hafnium-lanthanum-germanium amorphous alloy (43 at.% Hf, 33 at.% La and 24 at.% Ge) by ML-r²SCAN (remark: a learned potential made the glass) -> formation energy relative to the pure elements -0.3 eV atom⁻¹
a-Al18.2Hf11.9Zn9.5O60.5 by ML-r2SCAN+rVV10 (remark: a learned potential made the glass) -> formation energy relative to the pure elements -3.1 eV atom⁻¹
amorphous Pb58Fe42 oxide by ML-r2SCAN+rVV10 (remark: a learned potential made the glass) -> formation energy relative to the pure elements -1.5 eV atom⁻¹
amorphous silicon-phosphorus-carbon (46 at.% Si, 46 at.% P and 8 at.% C, 3.084 g/cc) by ML-r2SCAN+rVV10 (remark: a learned potential made the glass) -> formation energy relative to the pure elements 0.2 eV atom⁻¹
a-Zr16.1Ta8.1Mg7.4Y3.5O65 by ML-r2SCAN+rVV10 (remark: a learned potential made the glass) -> formation energy relative to the pure elements -3.4 eV atom⁻¹
glassy Zn0.42Si0.27Sn0.18In0.13O1.515 by ML-r2SCAN+rVV10 (remark: a learned potential made the glass) -> formation energy relative to the pure elements -2.1 eV atom⁻¹
a-Si24.8La12.8O50N12.5 by ML-r2SCAN+rVV10 (remark: a learned potential made the glass) -> formation energy relative to the pure elements -2.9 eV atom⁻¹
zirconium-carbon amorphous alloy (92 at.% Zr and 8 at.% C, 2.417 g/cc) by ML-r2SCAN+rVV10 (remark: a learned potential made the glass) -> formation energy relative to the pure elements 0.1 eV atom⁻¹
amorphous Si89Zr11 oxynitride with 6% N by ML-r2SCAN+rVV10 (remark: a learned potential made the glass) -> formation energy relative to the pure elements -2.9 eV atom⁻¹
amorphous As80Al15B5 oxide by ML-r2SCAN+rVV10 (remark: a learned potential made the glass) -> formation energy relative to the pure elements -1.8 eV atom⁻¹
a-Y28.3Mg14.6O57.1 by ML-r2SCAN+rVV10 (remark: a learned potential made the glass) -> formation energy relative to the pure elements -3.5 eV atom⁻¹
amorphous iron-chromium-boron-carbon (41 at.% Fe, 8 at.% Cr, 44 at.% B and 7 at.% C) by ML-r²SCAN (remark: a learned potential made the glass) -> formation energy relative to the pure elements 0.1 eV atom⁻¹
a-Pb15.7Si11.6Nb7.5Ti2.6O62.7 by ML-r2SCAN+rVV10 (remark: a learned potential made the glass) -> formation energy relative to the pure elements -2.5 eV atom⁻¹
a-B28.8Hf7.8Sr2.3O61.1 by ML-r2SCAN+rVV10 (remark: a learned potential made the glass) -> formation energy relative to the pure elements -2.9 eV atom⁻¹
a-Mg15.8Si15.4Ge7.3O61.4 by ML-r2SCAN+rVV10 (remark: a learned potential made the glass) -> formation energy relative to the pure elements -2.7 eV atom⁻¹
a-Zn20.3In15.1Sn4.3B3.5O56.8 by ML-r2SCAN+rVV10 (remark: a learned potential made the glass) -> formation energy relative to the pure elements -1.7 eV atom⁻¹
amorphous W60Al40 oxynitride with 51% N by ML-r2SCAN+rVV10 (remark: a learned potential made the glass) -> formation energy relative to the pure elements -1.7 eV atom⁻¹
iron-zirconium-tantalum-silicon amorphous alloy (76 at.% Fe, 6 at.% Zr, 5 at.% Ta and 13 at.% Si) by ML-r²SCAN (remark: a learned potential made the glass) -> formation energy relative to the pure elements 0.0 eV atom⁻¹
amorphous Hf62Ge25B13 oxide by ML-r2SCAN+rVV10 (remark: a learned potential made the glass) -> formation energy relative to the pure elements -3.1 eV atom⁻¹
amorphous antimony-sulfur (41 at.% Sb and 59 at.% S) by ML-r2SCAN+rVV10 (remark: a learned potential made the glass) -> formation energy relative to the pure elements -0.2 eV atom⁻¹
a-Al23.3Ti9.5Mg6.7O60.6 by ML-r2SCAN+rVV10 (remark: a learned potential made the glass) -> formation energy relative to the pure elements -3.2 eV atom⁻¹
glassy Si0.79P0.14Al0.07O2.035 by ML-r2SCAN+rVV10 (remark: a learned potential made the glass) -> formation energy relative to the pure elements -2.9 eV atom⁻¹
iron-cobalt-zirconium amorphous alloy (56 at.% Fe, 26 at.% Co and 18 at.% Zr) by ML-r²SCAN (remark: a learned potential made the glass) -> formation energy relative to the pure elements 0.0 eV atom⁻¹
amorphous P oxynitride with 74% N by ML-r2SCAN+rVV10 (remark: a learned potential made the glass) -> formation energy relative to the pure elements -1.2 eV atom⁻¹